Estimated by a model fitted to DFT

Crystal, Space group, System, Functional, Remark, Result
β-gallia, "C2/m, monoclinic", Al-Fe pair (AlGa–FeGa), estimated HSE06, -, pair binding energy for Al_Ga^× + Fe_Ga^× → (Al_Ga-Fe_Ga)^× (positive if bound) 0 eV
ZrSiO4, I41/amd, Al on Si's site next to Ba on Zr's site, ML-HSE06, -, pair binding energy for Al_Si′ + Ba_Zr′ → (Al_Si-Ba_Zr)′′ (positive if bound) -0.11 eV
InP, F-43m, "Cd migration by the vacancy mechanism, zinc-blende, on In's site, paired with a vacancy of In, charge -4", ML-predicted r2SCAN, -, migration barrier 1.76 eV
wurtzite AlN, P63mc, Be on Al's site next to Sn on Al's site, ML-HSE06, shallow levels aren't counted, (+/0) CTL above the VBM 0.46 eV
rutile stannic oxide, -, Sc-Si pair (ScSn–SiSn), ML-predicted HSE06, -, pair binding energy for neutral pair from neutral constituents (positive if bound) 0.65 eV
3C-silicon carbide, "F-43m, cubic", S-Li pair (S_Si–Li_i), estimated HSE06, -, pair binding energy for S_Si^•• + Li_i^• → (S_Si-Li_i)^••• (positive if bound) -0.97 eV
theta-aluminium oxide, -, Cu-F pair (CuAl–FO), ML-estimated HSE06, -, pair binding energy for neutral pair from neutral constituents (positive if bound) 6.03 eV
fluorite calcium fluoride, -, C-Y pair (CF–YCa), ML-estimated HSE06, -, pair binding energy for neutral pair from neutral constituents (positive if bound) 4.9 eV
orthorhombic yttrium trifluoride (YF3), "Pnma, orthorhombic", "Ga interstitial migration, orthorhombic, q=+3", surrogate r2SCAN, -, migration barrier 1.66 eV
zinc-blende ZnS, "F-43m, cubic", Si-Cu pair (Si_Zn–Cu_i), ML-estimated HSE06, -, pair binding energy for Fermi energy at the valence band edge (positive if bound) -1.18 eV
monoclinic ordered Hf0.5Zr0.5O2, "Pc, monoclinic", "Li-vacancy pair (LiZr–VO), atomically ordered alloy", surrogate HSE06, -, pair binding energy for Li_Zr′′′ + V_O^•• → (Li_Zr-V_O)′ (positive if bound) 2.2 eV
2H-tungsten diselenide, -, Li-Sn pair (LiW–SnW), ML-predicted HSE06, -, pair binding energy for Li_W^× + Sn_W^× → (Li_W-Sn_W)^× (positive if bound) 0.88 eV
m-zirconium oxide, -, Be-Fe pair (Be_Zr–Fe_i), surrogate HSE06, -, pair binding energy for Fermi energy at mid-gap (positive if bound) 2.02 eV
MgO, Fm-3m, Ge on Mg's site next to interstitial Na, estimated HSE06, -, pair binding energy for Ge_Mg′′ + Na_i^• + e⁻ → (Ge_Mg-Na_i)′′ (positive if bound) 1.38 eV
quartz (silicon dioxide), "P3221, trigonal", Ca-Ga pair (CaSi–GaO), ML-predicted HSE06, -, pair binding energy for Fermi energy at the conduction band edge (positive if bound) -1.11 eV
gallium(III) arsenide (GaAs), -, Hf-vacancy pair (HfGa–VAs), ML-HSE06, -, pair binding energy for Hf_Ga^• + V_As′ → (Hf_Ga-V_As)^× (positive if bound) 0.85 eV
zinc(II) oxide (ZnO), -, C-Fe pair (C_i–Fe_i), ML-estimated HSE06, shallow levels aren't counted, (2+/+) CTL above the VBM 1.54 eV
A-lanthanum(III) oxide, -, C-Hf pair (CLa–HfLa), ML-predicted HSE06, -, pair binding energy for C_La^••• + Hf_La^• → (C_La-Hf_La)^•••• (positive if bound) 0.45 eV
rhombohedral lithium tantalate (LiTaO3), "R3c, rhombohedral", "Fe interstitial migration, rhombohedral, q=+2", ML-r2SCAN, -, migration barrier 1.61 eV
monoclinic hafnium dioxide, -, B-Cu pair (B_Hf–Cu_i), surrogate HSE06, shallow levels aren't counted, acceptor ionization energy (0/-) 4.61 eV
diamond cubic Si, Fd-3m, Ga on Si's site next to P on Si's site, ML-predicted HSE06, -, pair binding energy for neutral pair from neutral constituents (positive if bound) 1.93 eV
cubic Y2O3, Ia-3, N on O's site next to interstitial Fe, estimated HSE06, -, pair binding energy for N_O^• + Fe_i^•• → (N_O-Fe_i)^••• (positive if bound) 0.77 eV
β-silicon nitride, -, Na-O pair (Na_Si–O_i), estimated HSE06, -, pair binding energy for neutral pair from neutral constituents (positive if bound) 1.79 eV
LaAlO3, R-3c, "Zr migration by the interstitial mechanism, rhombohedral, charge +4", estimated r2SCAN, -, migration barrier 2.89 eV